A machine-learned model estimated all of the following values to approximate the stated functional; they are not calculations or measurements. Some random noise has been added.

ML-estimated hybrid DFT (HSE06) | manganese at the indium position neighboring a nitrogen interstitial defect (Mn_In–N_i) in bixbyite In2O3 (Ia-3) | binding energy (positive if they attract) (between neutral defects) | 2.21 eV
Density functional theory with ML-estimated hybrid DFT (HSE06) puts the binding energy (neutral pair relative to its separate neutral parts, positive if bound) for titanium on the Mo sublattice with substitutional hydrogen on the Se site as its nearest neighbour in monolayer MoSe2 at 1.3 eV.
Note that the ML-estimated hybrid DFT (HSE06) defect-defect binding energy for an extra gold atom on the monolayer trapped at an empty Se lattice site in monolayer MoSe2 (remark: all defects neutral) is 3.0 eV.
Checked the ML-estimated hybrid DFT (HSE06) binding energy (positive if they attract) (between neutral defects) for an Al interstitial neighboring a Pt interstitial in beta-Ga₂O₃ (C2/m, No. 12) and got 1.1 eV.
Within the ML-estimated hybrid DFT (HSE06) approximation, the association energy (isolated defects minus complex) for neutral defects for an oxygen monovacancy adjacent to a substitutional lithium impurity at the scandium site in cubic Sc₂O₃ (Ia3̄) takes the value 6.3 eV.
Evaluating the E_b (> 0 is attractive) for neutral defects for the Cl–Ta complex (Cl(O)–Ta(i)) in alpha-Al2O3 (#167) with ML-estimated hybrid DFT (HSE06) gives -1.35 eV.
Estimated association energy (neutral pair from neutral constituents, positive = bound) for H on As's site next to Zn on B's site in cubic BAs (F-43m) (ML-estimated hybrid DFT (HSE06)): 1.65 eV.
With ML-estimated hybrid DFT (HSE06), the binding energy E$_b$ (energy released on pairing) for neutral pair from neutral constituents for S$_\text{Se}$-Sb$_\text{Zn}$ in ZnSe is 0.6 eV.
The ML-estimated hybrid DFT (HSE06) data give the association energy for neutral pair from neutral constituents (isolated defects minus complex) for the Cl<sub>O</sub>-O<sub>i</sub> complex in antiferrodistortive strontium titanium trioxide as 1.8 eV.
For a system consisting of the palladium-boron pair (Pd_i–B_i) in wurtzite beryllia, the ML-estimated hybrid DFT (HSE06) binding energy (positive if they attract) (between neutral defects) is 1.7 eV.
Within the ML-estimated hybrid DFT (HSE06) approximation, the association energy (neutral defects, energy released on pairing) for a vacancy of O next to Zr on Sr's site in tetragonal SrTiO3 (I4/mcm) takes the value -0.2 eV.
Method: ML-estimated hybrid DFT (HSE06); property: Eb (positive if bound) for neutral defects; structure: As on O's site next to Te on O's site in wurtzite BeO (P63mc); value: 2.06 eV.
Checked the ML-estimated hybrid DFT (HSE06) pair binding energy (neutral defects, > 0 is attractive) for Te on N's site next to Te on N's site in wurtzite AlN (P63mc) and got about -0.3 eV.
The binding energy of the complex (neutral pair from neutral constituents, energy released on pairing) obtained with ML-estimated hybrid DFT (HSE06) for the Na-S pair (Na_In–S_O) in bixbyite diindium trioxide is 1.9 eV.
With ML-estimated hybrid DFT (HSE06), the pair dissociation energy (energy needed to split the neutral pair into isolated neutral defects) for substitutional sulfur on the Se site adjacent to hafnium at a site normally held by Mo in monolayer MoSe2 is 0.4 eV.
